Approximate values: calculated results with some random noise added.

Estimated Em (3D) for Zn migration by the interstitial mechanism in SiGe (F-43m, ordered zinc-blende, charge +2) (approximate DFT-r2SCAN): 0.01 eV.
If you need the ΔE_seg (bulk reference) for sample 4 of the contact of amorphous Ti0.62(Si,Ge)0.38 on Si0.5Ge0.5 with Ge replaced by Se at plane 3, site 3 (3 Ge and 1 Si neighbours), approximate HSE06 + SOC gives about -1.46 eV.
Checked the approximate DFT-r2SCAN Em (3D, upper bound) for Ga interstitial migration in BeO (#186, wurtzite, +3 charge state) and got 2.46 eV.
The short answer is that the approximate HSE06 + SOC conduction band discontinuity ΔEc (positive if higher in Si) for the Ge0.71875Si0.28125/Si heterojunction, strained to Si0.28125Ge0.71875 (001) is -1.1 eV.
If approximate DFT-r2SCAN is used for Bi in place of As or P at the interface of In0.5Ga0.5P on GaAs(001) (1.56×10¹⁴ per cm²), the resulting E_seg (relative to bulk GaAs) is 0.00 eV.
For Sr on La's site next to a vacancy of La in rhombohedral LaAlO3 (R-3c), we find the approximate PBE0 charge-state transition level (−3/−4) referenced to the VBM to be about 1.43 eV.
The Em (3D) obtained with approximate DFT-HSE06 for Ge interstitial migration in BN (#216, zinc-blende, +2 charge state) is 4.7 eV.
Within the approximate DFT-HSE06 approximation, the binding energy Eb (energy cost of separating the pair) for neutral pair from neutral constituents for an O atom occupying a P lattice site next to a P monovacancy in InP (remark: the host may rearrange around O_P–v_P(0)) takes the value about 0.70 eV.
Turning to a S atom occupying a N lattice site next to interstitial N in AlN (remark: the host may rearrange around S_N–N_i(+2)), the approximate DFT-HSE06 charge-state transition level (+2/+1) under the CBM amounts to 4.73 eV.
The value we adopt for the approximate DFT-r2SCAN ΔE_seg (deepest site) of I in hcp Co at 700 K is -0.50 eV.
For the valence band discontinuity ΔEv (positive if higher in In2Se3-oct) for a HfS2/In2Se3-oct heterobilayer (remark: this method failed a lab check: barrier for holes), the approximate r²SCAN+rVV10 with HSE06 band edges value is -0.2 eV.
For the charge-state transition level (0/−2) referenced to the VBM of a substitutional Si impurity next to a substitutional Sn impurity in cubic diamond (C) (remark: Si_C–Sn_C(-2) may not be converged), approximate DFT-r2SCAN yields about 4.05 eV.
In the case of the In0.5Al0.5As/In0.5Ga0.5As(001) heterostructure with an interfacial As atom replaced by O (1.44·10¹⁴ at./cm²), the E_seg (relative to bulk In0.5Ga0.5As) from approximate DFT-HSE06 is about -1.1 eV.
As for the Br interstitial at the interface between Si0.5Ge0.5 and the Si(110) substrate (1.19·10¹⁴ at./cm²) (remark: another sort of site lies lower; the alloy is an ordered stand-in), the E_seg (relative to bulk Si0.5Ge0.5) with approximate DFT-r2SCAN comes out at about 0.06 eV.
According to approximate DFT-HSE06, the relative energy (Ga site in the 2nd atomic layer of GaAs vs. main interface site) for Mn incorporated on Al or Ga sites at the Al0.5Ga0.5As/GaAs(001) heterojunction interface (1.56·10¹⁴ at./cm²) equals about 0.0 eV.
With the approximate DFT-HSE06 functional, the binding energy Eb (energy cost of separating the pair) for neutral pair from neutral constituents for a Cd atom occupying a Ga lattice site next to a Cd atom occupying a Ga lattice site in GaN works out to 0.5 eV.
